Crystal, Theory, Interface energy E_int [J/m2]
AlGaN2 (10-10) covered by ScPt, ML-DFT-r2SCAN, -0.2
InGaP2 (110) covered by ScGa3, ML-DFT-r2SCAN, 0.4
β-Ga2O3 (100) covered by NbIr, ML-DFT-r2SCAN, 0.3
"Si (100) covered by Nb3Te, with As segregated at the interface", ML-DFT-r2SCAN, 0.6